Machine-learning estimates.

P on S's site in La3AgSiS7 in P63 (in the growth that favours it most) was studied in ML-r2SCAN with HSE06 band edges (remark: further charges may be stable), where its defect formation energy with EF halfway between the VBM and CBM equals 1.26 eV.
Within ML-r2SCAN+rVV10 with HSE06 band edges, Zn at an interstitial site (Zn_i) in Al2Cu2SeTe3 in C2, No. 5 (optimal growth conditions for forming the defect) (remark: further charges may be stable) is found to have a defect formation energy with EF halfway between the VBM and CBM of 2.82 eV.
Sr substituting for Hf (Sr_Hf) in HfO2 in Pbca, No. 61 (optimal growth conditions for forming the defect) was studied in ML-r2SCAN with HSE06 band edges (remark: further charges may be stable), where its defect formation energy with EF halfway between the VBM and CBM equals 1.10 eV.
H at an interstitial site (H_i) in Ag3Se4Ta in P-43m, No. 215 was studied in an ML model of the study of a defect (r2SCAN+rVV10, against HSE06's band edges) (remark: further charges may be stable), where its energy of formation of the defect with the Fermi energy at the gap centre, in the growth limit that favours it equals 2.11 eV.
An As vacancy defect (Vac_As) in AsIn3P2 in Cc, No. 9 (optimal growth conditions for forming the defect) was studied in ML-r2SCAN+rVV10 with HSE06 band edges (remark: further charges may be stable), where its defect formation energy with EF halfway between the VBM and CBM equals 1.95 eV.
Within an ML model of the study of a defect (r2SCAN, against HSE06's band edges), interstitial H in CuIn2PS2 in I-4m2 (remark: further charges may be stable) is found to have an energy of formation of the defect with the Fermi energy at the gap centre, in the growth limit that favours it of 1.20 eV.
Within ML-r2SCAN with HSE06 band edges, Co substituting for Hf (Co_Hf) in Hf3O8Zr in I-42m, No. 121 (optimal growth conditions for forming the defect) (remark: further charges may be stable) is found to have a defect formation energy with EF halfway between the VBM and CBM of 0.27 eV.
Cu substituting for Ga (Cu_Ga) in Ga2SSi in I-42d, No. 122 was studied in an ML model of the study of a defect (r2SCAN, against HSE06's band edges) (remark: further charges may be stable), where its energy of formation of the defect with the Fermi energy at the gap centre, in the growth limit that favours it equals 1.40 eV.
Within ML-r2SCAN with HSE06 band edges, Cl substituting for O (Cl_O) in O3W in P-1, No. 2 (optimal growth conditions for forming the defect) (remark: further charges may be stable) is found to have a defect formation energy with EF halfway between the VBM and CBM of -0.17 eV.
Within ML-r2SCAN with HSE06 band edges, H at an interstitial site (H_i) in AlInP2 in I-42d, No. 122 (optimal growth conditions for forming the defect) (remark: further charges may be stable) is found to have a defect formation energy with EF halfway between the VBM and CBM of 1.92 eV.
Within ML-r2SCAN+rVV10 with HSE06 band edges, O on Se's site in TeSe5 in C2 (in the growth that favours it most) (remark: further charges may be stable) is found to have a defect formation energy with EF halfway between the VBM and CBM of 1.25 eV.
Within an ML model of the study of a defect (r2SCAN+rVV10, against HSE06's band edges), O at an interstitial site (O_i) in S9Sb8Se3 in P-1, No. 2 (remark: further charges may be stable) is found to have an energy of formation of the defect with the Fermi energy at the gap centre, in the growth limit that favours it of 0.84 eV.